Estimated by a model fitted to DFT

4H-SiC, B_C-Cl_Si pair by ML-estimated HSE06 -> binding energy (positive if they attract) (B_C(-1) + Cl_Si(+2) → B_C–Cl_Si(+1)) 2.44 eV
α-quartz SiO2, F_i interstitial beside the silicon vacancy by ML-predicted HSE06 (remark: shallow levels aren't counted) -> E(+1/0) − E_VBM 1.54 eV
HfZrO4 in Pc, F_O-In_Zr complex, an ordered alloy by ML-HSE06 -> energy lowering upon pairing, F_O(+1) + In_Zr(-1) → F_O–In_Zr(0) 0.43 eV
hafnon, HfSiO4, complex of aluminum on the silicon site and a chlorine atom occupying an oxygen site by ML-predicted HSE06 -> binding energy (positive if they attract) (Al_Si(+1) + Cl_O(+1) → Al_Si–Cl_O(+2)) 1.05 eV
crystalline InGaZnO4, with Ga and Zn ordered in rows, nearest-neighbor pair of Na replacing a Zn atom and a Mg_In substitution by ML-estimated HSE06 (remark: shallow levels aren't counted) -> (0/-1) level measured from the valence band maximum 0.57 eV
sinoite (Si2N2O), P-on-O substitution and K at an interstitial site on neighbouring sites by surrogate HSE06 -> binding energy (positive if they attract) (P_O(0) + K_i(+1) → P_O–K_i(+1)) 0.38 eV
zinc-blende ZnTe, F on Te's site next to Ga on Te's site by surrogate HSE06 -> binding energy of the complex formed via F_Te(+1) + Ga_Te(0) → F_Te–Ga_Te(+1) 0.47 eV
beta-Si₃N₄ in No. 176, pair made of an Y substitutional on Si and an interstitial vanadium atom by ML-HSE06 -> E_bind for Y_Si[−] + vanadiumᵢ[−] -> (Y_Si-vanadiumᵢ)[2−] (energy released on pairing) 0.11 eV
α-Al2O3, single Sn atom replacing Al in the first coordination shell of Y at a site normally held by Al by ML-HSE06 -> binding energy (positive if they attract) (Sn_Al(-1) + Y_Al(0) + 2 e⁻ → Sn_Al–Y_Al(-3)) 0.38 eV
TiO2, Cr atom at an interstitial site carrying total charge +2, anatase by ML-r2SCAN -> migration barrier 0.96 eV
wurtzite GaN, Mg substituting for Ga in the first coordination shell of substitutional Na on the Ga site by surrogate HSE06 -> complex binding energy with E_F at the valence band's top 0.82 eV
bixbyite In2O3 in Ia-3, Li on In's site next to Te on O's site by estimated HSE06 -> neutral-state association energy 3.64 eV
wurtzite AlN, chlorine atom occupying a nitrogen site next to the nitrogen vacancy by surrogate HSE06 (remark: shallow levels aren't counted) -> transition level above valence band (+2/+1) 3.53 eV
monoclinic HfO2, Y at a Hf site next to a Fe_i interstitial by ML-predicted HSE06 (remark: shallow levels aren't counted) -> transition level above valence band (0/-1) 3.88 eV
beta-Ga2O3, Cl on O's site next to interstitial Fe by ML-predicted HSE06 -> binding energy (positive if they attract) (between neutral defects) 0.02 eV
3C-GaP, vacancy left by a missing Ga atom and the F interstitial side by side by ML-estimated HSE06 (remark: shallow levels aren't counted) -> thermodynamic -1/-2 level above the valence band 0.92 eV